compound	space group	functional	ratio of bulk modulus to shear modulus
LaIr2GeP	P4/nmm	ML-r2SCAN	2.33
rubidium selenide Rb2Se	#225	ML-r²SCAN+rVV10	2.52
nickel manganese oxide Ni2Mn3O7	#2	ML-r²SCAN+U	2.27
Ca-Ba-Co compound Ca2BaCo7	#115	ML-r2SCAN	2.58